Machine-learning estimates, not calculations

## P4/mmm FeNi(001) on Cmce Ta3I7(001)
ML-estimated r2SCAN+rVV10 results
remark: this method failed a lab check: work of separation
work of separation: 0.4 J/m²

## NaMgF3(010) [Pnma]/Sr2Ge(001) [Pnma] junction
ML-estimated r2SCAN+rVV10 results
work of separation: 0.6 J/m²

## Fm-3m NbN(100) on Pm-3m HfRu(110)
ML-estimated r2SCAN+rVV10 results
work of separation: 3.3 J/m²

## LaH2(111) [Fm-3m]/ScS(100) [Fm-3m] junction
ML-estimated r2SCAN+rVV10 results
work of separation: 0.9 J/m²

## HfC(100) [Fm-3m]/TiTe2(0001) [P-3m1] junction
ML-estimated r2SCAN+rVV10 results
work of separation: 0.8 J/m²

## CuPd(110) on Si3N4(10−10) (β-silicon nitride structure)
ML-estimated r2SCAN+rVV10 results
remark: this method failed its lab check
work of separation: 2.3 J/m²

## CuInO2(01-12) [R-3m]/CuGaTe2(110) [I-42d] junction
ML-estimated r2SCAN+rVV10 results
work of separation: 0.9 J/m²

## F-43m BN(110) on P42/mnm MgH2(110)
ML-estimated r2SCAN+rVV10 results
work of separation: 1.6 J/m²

## TiRu(111) [Pm-3m]/Re(0001) [P63/mmc] junction
ML-estimated r2SCAN+rVV10 results
work of separation: 4.7 J/m²

## Ti8C5(01-15) [R-3m]/Li2PdO2(011) [Immm] junction
ML-estimated r2SCAN+rVV10 results
remark: this method failed a lab check: work of separation
work of separation: 2.8 J/m²

## CuTe(001) [Pmmn]/Al(111) [Fm-3m] junction
ML-estimated r2SCAN+rVV10 results
work of separation: 0.4 J/m²

## Ag2ZnSiS4(010) [Pc]/PrOI(001) [P4/nmm] junction
ML-estimated r2SCAN+rVV10 results
work of separation: 0.2 J/m²

## GeO2(100) [P42/mnm]/Ba2PbO4(110) [I4/mmm] junction
ML-estimated r2SCAN+rVV10 results
work of separation: 1.2 J/m²

## KDyS2(10-14) [R-3m]/SnF3(110) [Fm-3m] junction
ML-estimated r2SCAN+rVV10 results
work of separation: 0.6 J/m²

## SiGe(110) [F-43m]/Si3N4(10-10) [P63/m] junction
ML-estimated r2SCAN+rVV10 results
work of separation: 2.2 J/m²

## Pm-3m HfIr3(111) on C2/c SrGa4O7(100)
ML-estimated r2SCAN+rVV10 results
remark: this method failed a lab check: work of separation
work of separation: 2.8 J/m²

## SnO(001) [P4/nmm]/Bi2O2Se(101) [I4/mmm] junction
ML-estimated r2SCAN+rVV10 results
work of separation: 0.3 J/m²

## YbSi2(11-20) [P6/mmm]/Cd(0001) [P63/mmc] junction
ML-estimated r2SCAN+rVV10 results
work of separation: 1 J/m²

## Ni3S2(10-11) [R32]/BeTe(100) [F-43m] junction
ML-estimated r2SCAN+rVV10 results
remark: this method failed a lab check: work of separation
work of separation: 1.3 J/m²

## interface between La(001) and TaN(10−10) (tungsten carbide type)
ML-estimated r2SCAN+rVV10 results
remark: this method has passed no lab check, and failed one on pairs that react
work of separation: 2.6 J/m²

## NiBr2(0001) [R-3m]/GaN(0001)B [P63mc] junction
ML-estimated r2SCAN+rVV10 results
work of separation: 0.5 J/m²

## I4/mcm Nb5Si3(110) on F-43m ZnTe(110)
ML-estimated r2SCAN+rVV10 results
remark: this method failed a lab check: work of separation
work of separation: 2.1 J/m²

## Sb(0001) [R-3m]/Ni3Si(111) [Pm-3m] junction
ML-estimated r2SCAN+rVV10 results
work of separation: 1.6 J/m²

## Fm-3m CaO(100) on P63/mmc InSe(0001)
ML-estimated r2SCAN+rVV10 results
work of separation: 0.4 J/m²